Rough figures, taken from calculations and perturbed at random

[approximate HSE] monoclinic HfO2 (P21/c), Ba on Hf's site next to Ta on Hf's site: association energy (Ba(Hf)[2-] + Ta(Hf)[1-] ⇌ (Ba(Hf)-Ta(Hf))[3-], isolated defects minus complex) = 0.15 eV
[approximate r²SCAN] Al2O3 (R-3c), Pt migration by the interstitial mechanism, corundum, charge 0 (remark: r2SCAN's barrier changed by +0.32 eV from the smaller supercell to the larger, so it may not be converged in the cell's size): E_m (3D) = 0.8 eV